Estimates, from a fitted model

# ML-estimated a-axis length [Angstrom]; ML-estimated total thermal conductivity [W/(m K)]
tetragonal Eu4TeP2 (space group I4/mmm, No. 139) 5.387 1.52
hexagonal Bi3SbPd2 (space group P6/mmm, No. 191) 4.820 18.2
hexagonal ErSi1.47Rh0.2 (space group P6/mmm, No. 191) 8.29 11.0
Cu3PrBi2 (space group P-3m1) 4.568 15.3
BaRuAs (space group F-43m) 4.890 5.6
tetragonal InH4NCl4 (space group I41/a, No. 88) 8.98 1.09
cubic Zn4WO7 (space group F-43m, No. 216) 7.42 2.67
hexagonal Mg4TiCo12HO24 (space group P63mc, No. 186) 7.78 6.1